Approximate values from a learned model for known or invented materials (not calculations)

We ran ML-r2SCAN+rVV10 on the (110) surface of Sr8Sb4H2O (I4/mmm) and found that its surface energy is 0.72 J/m2.
We ran ML-r2SCAN on HfO2 with a crystalline IrW overlayer (remark: a learned potential made the glass; this method failed a lab check) and found that its eWF is 4.45 eV.
When Sr and Zr on each other's sites in Sr2ZrO4 (I4/mmm) (charge: 0) is calculated with ML-r2SCAN, the swap energy ΔE_swap for two nearby atoms is 3.53 eV.
When a neutral vacancy on the bismuth sublattice (V_Bi) in Bi2O3 (No. 81) (Bi-rich limit) is calculated with ML-r2SCAN, the formation enthalpy is 4.78 eV.
When UV3O6 (No. 146) is calculated with ML-r2SCAN, with HSE06's ε∞, the ε_s is 18.3.
We ran ML-r2SCAN+U on Mg2CoNb2O8 (No. 15) and found that its conduction-band effective mass is 6.1 m_0.
We ran ML-r2SCAN on Y2PtAs2(10-10) surface (No. 194) and found that its surface energy is 1.21 J/m2.
We ran ML-r2SCAN on Y3CuAl3Ge2 (No. 123) and found that its ω_p is 3.66 eV.